Machine-learning estimates, not calculations

| Crystal | Functional | Remark | W$_{sep}$ [J m-2] |
|---|---|---|---|
| P63mc CdBr2(0001) [4H polytype] on Pnma SrY2O4(100) | ML-r2SCAN+rVV10 | - | 0.31 |
| PrPt$_2$(110) deposited on MgF$_2$(100) | ML-r2SCAN+rVV10 | this method failed a lab check: work of separation | 0.99 |
| Cmcm CaTi2O4(001) on Cmcm CaPtO3(110) | ML-r2SCAN+rVV10 | this method failed a lab check: work of separation | 3.64 |
| PtIn$_2$(110) deposited on V$_2$O$_5$(001) | ML-r2SCAN+rVV10 | this method failed a lab check: work of separation | 1.1 |